compound & symmetry & method & intensity reflection coefficient at 650 nm [%] \\
\hline
Sc$_{4}$TeC$_{2}$Se & Pmmn, no. 59 & ML-r2SCAN & 37.3 \\
Hf$_{6}$TaRh$_{5}$ & Immm, no. 71 & ML-r2SCAN & 60.5 \\